P-6m2 MoP(10-11) on Pm-3m ScF3(110) was studied in ML-r2SCAN+rVV10 with HSE06 band edges (remark: this method failed a lab check), where its electron injection barrier equals 2.3 eV.

Co$_{0.71}$Zr$_{0.18}$B$_{0.11}$ amorphous alloy was studied in ML-r2SCAN (remark: a learned potential made the glass; the modulus is about 15% above a fully relaxed glass's), where its modulus of elasticity in tension equals 143 GPa.

Within ML-r2SCAN, a (0001) slab of rhombohedral BaZr$_2$NbC$_2$N$_2$ (R$\bar{3}$m) is found to have an E$_{vac}$ − E$_F$ of 2.6 eV.

Within ML-r2SCAN+rVV10 with HSE06 band edges, ZrSiTe/1L WSi$_2$N$_4$ (remark: this method failed a lab check) is found to have an electron injection barrier of 1.9 eV.

Fe12TiSi3 (Pmmm) was studied in ML-r2SCAN, where its elastic shear modulus equals 73 GPa.

Within ML-r2SCAN, cubic Cs$_2$NaGaH$_6$ (cesium sodium gallium hydride) (Fm$\bar{3}$m) is found to have an effective mass of holes of 1.2 mₑ.

Within ML-r2SCAN+rVV10, monoclinic Rb$_3$CsAu$_2$As$_2$ (rubidium cesium gold arsenide) (Pm) is found to have an effective mass of holes of 2.4 mₑ.

The (112) surface of Ti2WRh (P4/mmm) was studied in ML-r2SCAN, where its E$_{vac}$ − E$_F$ equals 4.0 eV.

A (001) slab of triclinic NiCo$_3$Mn$_6$Te$_6$ (nickel cobalt manganese telluride) (P1) was studied in ML-r2SCAN, where its adsorption energy E$_{ads}$ of H at the r2SCAN level equals -0.2 eV.

a-Ge$_{0.38}$S$_{0.32}$Ta$_{0.15}$Ga$_{0.15}$ was studied in ML-r2SCAN+rVV10 (remark: a learned potential made the glass), where its E$_{form}$ equals -0.3 eV/atom.

Within ML-r2SCAN, triclinic Zr$_{12}$Pb$_2$TcSiO$_{32}$ (P1) is found to have a B$_0$ of 159 GPa.

Within ML-HSE06, In3SbS4 (R-3m) is found to have a predicted band gap E$_g$ of 0.0 eV.